{"compound": "B-terminated W2B (001) with a Zn (0001) overlayer", "method": "ML-r2SCAN+rVV10", "remark": "this method failed a lab check", "W_sep [J m⁻²]": 1.98}